Learned estimates of DFT results for real and hypothetical materials (not simulated directly).

an ML model of the study of adsorption in HSE06 (starting from r2SCAN+rVV10's structures) run on SrLi2Hf12GaSn7 (space group P4/mmm), (001) surface finished: HSE06 adsorption energy of CO = -0.8 eV
ML-HSE06+SOC run on Ge/GaAs1−xSbx (x = 0.3125) heterojunction grown on Ge(001) (remark: this method failed a lab check) finished: valence band offset ΔEv (positive if lower in GaAs0.6875Sb0.3125) = 0.1 eV